Estimates, from a fitted model

# ML-estimated band gap [electron-volts]; ML-estimated atomic volume Ω [Å³]; ML-estimated thermal conductivity [W/(cm K)]; ML-estimated compression modulus [GPa]; ML-estimated enthalpy of formation [eV/atom]
rubidium cadmium indium sulfide (RbCd4In5S12) 2.34, 24.2, 0.0151, 47, -0.83
cesium hafnium bromide (Cs2HfBr6) 4.20, 35.5, 0.0054, 13, -1.98
ZrTeS 0.68, 26.0, 0.0345, 35, -1.40
Dy4(SnS4)3 1.54, 21.1, 0.0113, 75, -1.47
Ba4V2(S2O7)3 2.72, 14.52, 0.0173, 44, -2.26
(PH4)2PdBr6 2.71, 18.30, 0.0107, 10, -0.38
LaHoZn2P2O2 1.73, 17.38, 0.0259, 100, -2.08
gallium silver selenide (GaAgSe4) 1.74, 25.1, 0.0078, 32, -0.35
indium gallium nitride (In0.05Ga0.95N) 3.06, 11.69, 0.470, 190, -0.68
indium zinc oxide (In2ZnO4) (I-4, No. 82) 3.02, 12.56, 0.112, 170, -1.87
Ba3Ho0.6Er1.4P4S16 3.26, 24.7, 0.0091, 34, -1.38
CeInO3 (Pnma) 2.56, 13.79, 0.0350, 160, -2.89
copper aluminum fluoride (CuAlF4) 4.75, 11.82, 0.0208, 72, -3.02
Ag0.5Li1.5HgI4 (I-4) 2.19, 35.1, 0.00404, 15, -0.75
Ga(BrO3)3 4.85, 14.77, 0.0194, 26, -0.33
Ag5AlS4 1.80, 20.0, 0.00325, 54, -0.42
Pt0.97S1.97O0.03 0.92, 18.28, 0.59, 49, -0.36
Mg(BiSe3)2 0.63, 25.8, 0.0101, 48, -0.50
magnesium bismuth antimonide (Mg3Bi1.29Sb0.71) 0.17, 27.1, 0.0125, 40, -0.40
NbBr1.32Cl0.68O 1.46, 22.4, 0.0182, 27, -1.84
CuAl0.23Ga0.77Te2 1.43, 27.0, 0.0396, 52, -0.38
Be6TeSe5 3.36, 17.91, 0.255, 80, -0.85
calcium iron phosphide (Ca3FeP3) 0.78, 21.5, 0.0235, 61, -1.09
BaSrGeO4 5.19, 15.81, 0.0197, 80, -2.87
Hg7.47Sn0.03P4Cl6 2.06, 24.3, 0.0075, 33, -0.52
Ge4H3Cl2 3.26, 20.6, 0.0245, 13, -0.26
BeMgN2Zn 3.31, 9.89, 0.068, 140, -0.79
Rb2NbAgTe4 1.41, 37.7, 0.0067, 14, -0.70
magnesium silver gallium sulfide (Mg2AgGaS4) 3.23, 21.9, 0.0158, 63, -1.16
Fe2SO6 (P212121, No. 19) 2.38, 11.58, 0.057, 90, -1.61
Fe0.2Co0.8S 0.66, 15.30, 0.0419, 100, -0.52
Li4.32Al0.68TeO6 5.01, 8.97, 0.0253, 100, -2.24